Machine-learned estimates follow: all values approximate what the named method would give, and none is a calculation or measurement. Some random noise has been added.

For a substitutional Sr dopant complexed with an interstitial Ru atom in Ge, the estimated HSE E$_{bind}$ (isolated defects minus complex) for neutral pair from neutral constituents is 2.1 eV.
The estimated HSE number for the total binding energy (neutral cluster relative to all its separate neutral parts, positive if bound) of a dopant-vacancy complex of composition C2Sb2V in diamond cubic Si (Fd-3m) is 4.3 eV.
In estimated HSE, the interstitial-to-cluster binding energy associated with a single Ru interstitial held at the Si4V cluster in diamond-cubic germanium (Fd-3m, no. 227) (remark: all defects neutral) is 5.2 eV.
The estimated HSE value of the binding energy of the complex for neutral defects (energy released on pairing) for the Nb–Zr complex (Nb_Ge–Zr_Ge) in Ge is 2.29 eV.
Going by estimated HSE, the E_bind (> 0 is attractive) for neutral defects for the Sb_Si–Zr_Si pair in zinc-blende SiGe (alloy with ordered site occupancy) should be 0.1 eV.
For an Au_i-Zr_i pair in diamond cubic elemental silicon, the binding energy (positive if they attract) (between neutral defects) at the estimated HSE level of theory is 1.6 eV.
What does estimated HSE give for the binding energy (positive means attraction) for neutral pair from neutral constituents of As on Si's site next to Ca on Ge's site in zinc-blende SiGe (F-43m, an ordered alloy)? 1.7 eV.
If estimated HSE is used for the Re_Si–In_Si center in diamond cubic Si (Fd3̄m, cubic), the resulting binding energy (positive if they attract) (between neutral defects) is about 0.14 eV.
In the estimated HSE description of vanadium on Si's site next to interstitial Mn in zinc-blende SiGe (F-43m, an ordered alloy), the binding energy (positive if they attract) (between neutral defects) is 2.0 eV.
Estimated pair binding energy (neutral pair from neutral constituents, positive means attraction) for Ba on Si's site next to Ga on Si's site in diamond cubic Si (Fd-3m) (estimated HSE): 0.9 eV.
For Na on Si's site next to Nb on Ge's site in zinc-blende SiGe (F-43m, an ordered alloy), we find the estimated HSE binding energy E$_{b}$ (neutral pair from neutral constituents, isolated defects minus complex) to be 2.7 eV.
The estimated HSE prediction for the interstitial detachment energy (cost of moving the added interstitial far from the cluster, all species neutral) of the complex formed when the Na_i defect joins a cluster of four Al substituted next to a vacancy in diamond cubic Si (Fd-3m) is 1.6 eV.
The estimated HSE data give the E_bind (neutral pair from neutral constituents, > 0 is attractive) for the Wᵢ–Wᵢ center in α-Ge as 1.8 eV.
The estimated HSE data give the interstitial trapping energy for the defect in diamond-cubic Ge (Fd-3m) made by adding Ni at an interstitial site to a vacancy whose nearest neighbours include two S (remark: all defects neutral) as about 2.49 eV.
For the trapping energy (energy released when the neutral cluster binds one more neutral interstitial) of one Li atom in an interstitial position bound to a single CV defect in silicon-I, estimated HSE yields 2.4 eV.
Applied to a vacancy decorated with one In on adjacent substitutional sites in diamond cubic Si after capturing a single Au interstitial, estimated HSE gives the interstitial binding energy (relative to the existing neutral cluster and a distant neutral interstitial, positive if bound) as 4.4 eV.
